* Ce2ThCo4Ni8Pb3 (P21/m), (10-1) surface: ML-RPBE adsorption energy of CH3 calculated with the RPBE functional 0.51 eV
* NiRhSnTi (F-43m), (110) face: ML-r2SCAN r²SCAN adsorption energy of O -1.72 eV
* Hf4Pd15Tm (P4/mmm), (115) face: ML-r2SCAN r²SCAN adsorption energy of Cl -2.21 eV
* Ni4Pd5 (I4/mmm), (301) face: ML-RPBE adsorption energy of OH calculated with the RPBE functional 0.09 eV